Machine-learning estimates for real and hypothetical materials (not simulated directly)

Calculations on In0.75Al0.25As0.9375Sb0.0625/AlAsSb (Sb fraction 0.875), coherently strained to (110)-oriented In0.25Ga0.75Sb with ML-HSE06 with spin–orbit coupling (remark: this method failed a lab check) yield a hole barrier from In0.75Al0.25As0.9375Sb0.0625 into AlAs0.125Sb0.875 of -0.12 eV.
With an ML model of a learned potential, we obtain for amorphous Ge28Si5Se67 (at.%) a ρ_mass of 3.79 g/cm^3.
With ML-r²SCAN, we obtain for a (001) slab of Ba2Sn [Pnma] an E_vac − EF of 2.09 eV.
With ML-r²SCAN, we obtain for BaNa2ZrF8 [Pmmm] a CBM effective mass of 9.7 m_e.
With ML-r2SCAN+rVV10, we obtain for TaN (11-20) [P-62m]/trigonal BaMg2As2 (10-11) (remark: this method failed a lab check) a work per unit area to separate the interface into two free surfaces of 0.89 J m-2.
With ML-r²SCAN, we obtain for K2ZnGe2O6 [C222_1] an effective hole mass of 5.2 m_e.
With ML-r2SCAN with hybrid band edges, we obtain for amorphous LuYO3 on GaN (remark: a learned potential made the glass; this method failed a lab check) a conduction band offset (LuYO3 relative to GaN) of 1.32 eV.
With ML-r²SCAN, we obtain for MgZr6V4Bi2O25 [P-1] a modulus of rigidity of 56 GPa.
Calculations on a cesium antisite on the silver site in CsAgTe [Pnma] with ML-r2SCAN+rVV10 with HSE06 band edges (remark: further charges may be stable) yield an ε(1+/0) − Ev of 0.20 eV.
Calculations on K2PtBr4 [P4/mmm] with ML-HSE06 yield an electronic part of the relative permittivity (εel) of 2.97.
With ML-r2SCAN with HSE06's shift, we obtain for amorphous (CaO)0.43(WO3)0.31(SiO2)0.26 (remark: a learned potential made the glass; this method failed a lab check) an estimated Tauc band gap of 4.69 eV.
Calculations on LiHfF5 [C2/c] with ML-GW (G₀W₀@r2SCAN) yield an estimated electronic band gap of 11.25 eV.
With ML-r²SCAN, we obtain for crystalline HfPtC2 deposited on amorphous HfO2 (remark: a learned potential made the glass) an unrelaxed Wad of 2.14 J m-2.
With ML-r²SCAN, we obtain for Sc3Rh [Pnma] an estimated electronic band gap of 0.00 eV.
Calculations on Na2FeInGe4O12 [C2] with ML-r2SCAN+U, with HSE06's ε∞ yield a static dielectric constant κ of 9.8.
Calculations on amorphous (Al2O3)0.815(SiO2)0.148(La2O3)0.037 with ML-r²SCAN (remark: a learned potential made the glass) yield a static relative permittivity εr of 8.9.
With ML-r²SCAN, we obtain for Ca3As6O6N8 [P-3] a static dielectric constant κ of 19.7.
With ML-HSE06, we obtain for KYZnSe3 [Cmcm] an estimated electronic band gap of 3.03 eV.
With ML-r²SCAN, we obtain for Gd2Ge2O7 [P-1] a bulk modulus B0 of 114 GPa.
With ML-r2SCAN+rVV10, we obtain for Rh2RuTe6 [Pnma] a modulus of rigidity of 54 GPa.
With ML-r²SCAN, we obtain for amorphous SiO2/HfO2 with a dipole layer of Tl oxide (3.6×10¹⁴ cations/cm²) (remark: a learned potential made the glass; this method failed a lab check; the HfO2 is largely crystalline) a shift in threshold voltage of -1.157 V.
Calculations on Ag(001) on Ga2O3(100) (β-gallia structure) with ML-r2SCAN+rVV10 (remark: this method failed a lab check) yield a reversible work per unit area to separate the interface into two free surfaces of 0.70 J m-2.
Calculations on Ta15Ga3Pt2Rh20 [I-42d] with ML-r²SCAN yield a bulk modulus B0 of 252 GPa.
Calculations on NaBa4YIr2O12 [R-3m] with ML-HSE06 yield an electronic part of the relative permittivity (εel) of 5.12.
Calculations on Rb3Tl3AtHBr4 [C2/m] with ML-r2SCAN+rVV10 yield an effective hole mass of 1.88 m_e.
With ML-r²SCAN, we obtain for Zr3Tl on amorphous ZrO2 (remark: a learned potential made the glass) an unrelaxed Wad of 3.19 J m-2.
With ML-r²SCAN, we obtain for a dilute Al solute in Ti [P6_3/mmc] a heat of solution with respect to the pure elemental solute of -1.01 eV.
With ML-r2SCAN+rVV10, we obtain for C7H5N4Tl [C2/c] a formation energy per atom of 0.09 eV per atom.
With ML-r²SCAN, we obtain for TlPbYBr6 [P2/m] an electronic part of the relative permittivity at the r²SCAN level of 3.75.
With an ML model of a dielectric-dependent hybrid with spin–orbit coupling, we obtain for K0.5Na0.5NbO3/LaLuO3, coherently strained to (001)-oriented YScO3 (remark: this method failed a lab check) an electron barrier from K0.5Na0.5NbO3 into LaLuO3 of 3.91 eV.
With ML-r²SCAN, we obtain for CrAsNi14 [P4/mmm] a formation energy per atom of 0.01 eV per atom.
With ML-HSE06 with spin–orbit coupling, we obtain for GaAsP (P fraction 0.4375)/ZnS, coherently strained to (110)-oriented GaAs (remark: this method failed a lab check) a hole barrier from GaAs0.5625P0.4375 into ZnS of 1.28 eV.